Compound  Method  Unrelaxed separation energy per unit area [J m⁻²]
1L-antimonene contacted by NiSi2 (111)  ML-r2SCAN+rVV10  0.79